Machine-learning estimates, not calculations

low quartz (silica), (Fe_{Si} + Li_{Si}) complex by estimated HSE06 (remark: shallow levels aren't counted) -> (2-/3-) thermodynamic transition level above the valence band edge 4.69 eV
alpha-aluminum oxide (R-3c, rhombohedral), (Be_{Al} + Se_{O}) complex by ML-estimated HSE06 (remark: shallow levels aren't counted) -> (5+/4+) thermodynamic transition level above the valence band edge 0 eV
wurtzite AlN (P63mc), In on Al's site next to a vacancy of N by ML-HSE06 (remark: shallow levels aren't counted) -> (0/-) thermodynamic transition level above the valence band edge 4.42 eV
ferroelectric orthorhombic hafnia, (Ag_{Hf} + V_{O}) complex by ML-HSE06 (remark: shallow levels aren't counted) -> (0/-) thermodynamic transition level above the valence band edge 1.39 eV
wurtzite gallium nitride (P63mc, hexagonal), (Ga_{i} + H_{i}) complex by ML-predicted HSE06 (remark: shallow levels aren't counted) -> (4+/2+) thermodynamic transition level above the valence band edge 0.91 eV
diamond cubic silicon (Fd-3m, cubic), (Cr_{i} + Cu_{i}) complex by surrogate HSE06 (remark: shallow levels aren't counted) -> (2+/+) thermodynamic transition level above the valence band edge 0.35 eV
3C-silicon carbide, (Cl_{C} + P_{C}) complex by surrogate HSE06 (remark: shallow levels aren't counted) -> (2+/+) thermodynamic transition level above the valence band edge 2.07 eV
magnesium oxide (Fm-3m, cubic), (N_{O} + P_{Mg}) complex by surrogate HSE06 (remark: shallow levels aren't counted) -> (0/2-) thermodynamic transition level above the valence band edge 5.91 eV
monoclinic zirconium dioxide (P21/c, monoclinic), (W_{Zr} + N_{i}) complex by ML-HSE06 (remark: shallow levels aren't counted) -> (4+/3+) thermodynamic transition level above the valence band edge 1.46 eV
bixbyite indium(III) oxide (Ia-3, cubic), (Ca_{In} + Y_{In}) complex by ML-predicted HSE06 (remark: shallow levels aren't counted) -> (0/-) thermodynamic transition level above the valence band edge 0.7 eV
wurtzite zinc oxide, (Al_{Zn} + Zn_{i}) complex by ML-estimated HSE06 (remark: shallow levels aren't counted) -> (3+/+) thermodynamic transition level above the valence band edge 2.34 eV
IGZO (P2/m, monoclinic), (In_{Ga} + La_{Ga}) complex, an ordered alloy by ML-estimated HSE06 (remark: shallow levels aren't counted) -> (2+/+) thermodynamic transition level above the valence band edge 0.04 eV
diamond (carbon), (Al_{C} + Fe_{i}) complex by surrogate HSE06 (remark: shallow levels aren't counted) -> (0/-) thermodynamic transition level above the valence band edge 4.7 eV
cubic yttria (Ia-3, cubic), (Mg_{Y} + Mn_{i}) complex by estimated HSE06 (remark: shallow levels aren't counted) -> (2+/+) thermodynamic transition level above the valence band edge 2.1 eV
HZO (Pc, monoclinic), (Mg_{Hf} + Zn_{Zr}) complex, an ordered alloy by estimated HSE06 (remark: shallow levels aren't counted) -> (0/-) thermodynamic transition level above the valence band edge 1.21 eV
hexagonal lanthana (P-3m1, trigonal), (P_{O} + Te_{O}) complex by estimated HSE06 (remark: shallow levels aren't counted) -> (3+/+) thermodynamic transition level above the valence band edge 2.47 eV
cubic boron arsenide (F-43m, cubic), (Ti_{B} + W_{B}) complex by ML-estimated HSE06 (remark: shallow levels aren't counted) -> (3+/2+) thermodynamic transition level above the valence band edge 0.24 eV
calcium fluoride (Fm-3m, cubic), (Mg_{Ca} + Co_{i}) complex by ML-HSE06 (remark: shallow levels aren't counted) -> (0/-) thermodynamic transition level above the valence band edge 8.24 eV
alpha-quartz GeO2 (P3121), Zr on Ge's site next to interstitial Cr by ML-predicted HSE06 (remark: shallow levels aren't counted) -> (0/-) thermodynamic transition level above the valence band edge 5.39 eV